formula & symmetry & case & theory & remark & result \\
\hline
Fe(110)/1L-PtS$_{2}$ junction & - & - & ML-r²SCAN+rVV10 & - & W$_{ad}$ (unrelaxed) 2.0 J/m² \\
crystalline PdMo–a-HfSiO$_{4}$ interface, with 4.5 interfacial O atoms per nm² & - & - & ML-r2SCAN & a learned potential made the glass & W$_{sep}$ (unrelaxed) 1.4 J/m² \\
crystalline TaPt–a-ZrO$_{2}$ interface, with 2 interfacial O atoms per nm² & - & - & ML-r2SCAN & a learned potential made the glass; this method failed a lab check & effective work function (EWF) 4.1 eV \\
In(001)/1L-InSe junction & - & - & ML-r²SCAN+rVV10 & - & W$_{ad}$ (unrelaxed) 0.3 J/m² \\
cubic HfN(100) on a trigonal Si$_{3}$N$_{4}$(10$\bar{1}$0) substrate & - & - & ML-r²SCAN+rVV10 & this method failed a lab check & work of separation (WoS) 2.9 J/m² \\
InSbS4 & C2/m & - & ML-r2SCAN & - & electronic part of the relative permittivity at the r²SCAN level 7.4 \\
Al(111) on Li3PO4(110) (lithiophosphate structure) & - & - & ML-r²SCAN+rVV10 & this method failed a lab check & interfacial cleavage energy 0.4 J/m² \\
SrCaLaNbO6 & P21 & - & ML-r²SCANh & - & high-frequency dielectric constant 4.0 \\
BaGa$_{2}$As$_{4}$ & Cmc2$_{1}$ & - & ML-r2SCAN & - & bulk modulus 46 GPa \\
Na$_{2}$Se & Fm$\bar{3}$m & lead-on-sodium substitution, growth conditions most conducive to defect formation & ML-r²SCAN+rVV10 with HSE06 band edges & further charges may be stable & defect formation energy at mid-gap 0.6 eV \\
Ba$_{6}$Mg$_{3}$Al$_{2}$Ga (001) & P4/mmm & - & ML-RPBE & - & RPBE ΔE$_{ads}$(*H) -0.3 eV \\
amorphous Y70Hf30 oxide & - & - & ML-r²SCAN+rVV10 & a learned potential made the glass & formation energy per atom -3.8 eV per atom \\